Machine-learning estimates, not calculations

formula; method; interface separation energy [J m-2]
bcc Cr (110) grown on cubic CoAl (110); estimated r²SCAN+rVV10; 5.3
Pnma NiSi(001) on I4/mcm CoSn2(101); estimated r²SCAN+rVV10; 2